Surrogate-model predictions

With ML-r2SCAN+rVV10, we obtain for the hexagonal Ti$_3$AlC$_2$(0001)/cubic SrTiO$_3$(110) interface (remark: this method failed a lab check: work of separation) a work of separation of 2.79 J m⁻².
With ML-r2SCAN+rVV10, we obtain for I4/mmm In(001) on Fm-3m Ni(100) a work of separation of 2.8 J m⁻².